Crystal; Symmetry; Method; Imaginary dielectric function ε2 (interband only) at 1 eV
Ca2Ni4Cr3Bi; P-4m2; ML-r2SCAN meta-GGA; 33.5
Sr2NiGe; R3m; ML-r2SCAN meta-GGA; 18.5
CaPd2Ga; Pm; ML-r2SCAN meta-GGA; 26.4
V6FeCoTe4; P4/mmm; ML-r2SCAN meta-GGA; 17.2
ScZr2Zn3; Pm; ML-r2SCAN meta-GGA; 31.0
Zr4BiZnC2; P-6m2; ML-r2SCAN meta-GGA; 40.9
MgCoRhSi; F-43m; ML-r2SCAN meta-GGA; 23.8
Sr3ZnCu3Ge2; P-62m; ML-r2SCAN meta-GGA; 20.0
Ti2MnC; P6_3/mmc; ML-r2SCAN meta-GGA; 32.3
Sc2Ag3Al5; Ibam; ML-r2SCAN meta-GGA; 29.8
BaSrAu2Ga2; P-3m1; ML-r2SCAN meta-GGA; 20.1
Hf2Cr3Si4; P2_1/c; ML-r2SCAN meta-GGA; 36.5
Au2ZnSi; Amm2; ML-r2SCAN meta-GGA; 28.8
Sr24TiSn3W8; Pm; ML-r2SCAN meta-GGA; 23.0
HfMnZn2; P-6m2; ML-r2SCAN meta-GGA; 36.0
Sn2BaZnC; P4/mmm; ML-r2SCAN meta-GGA; 17.6
Y4CuSeS2; P2/m; ML-r2SCAN meta-GGA; 22.5
YPt2Sn; Fm-3m; ML-r2SCAN meta-GGA; 37.0
Y4Ga3Si; P1; ML-r2SCAN meta-GGA; 23.6
Mo3Pd14Ru3Au6C6; P-4; ML-r2SCAN meta-GGA; 50.7
Lu3BiPO; P2_1/m; ML-r2SCAN meta-GGA; 7.4
Rb2Pt4CuSn3; P-4m2; ML-r2SCAN meta-GGA; 20.1
Mo6WCe; Pm-3; ML-r2SCAN meta-GGA; 62
Ni3AlIr2Sn3; P-62m; ML-r2SCAN meta-GGA; 37.2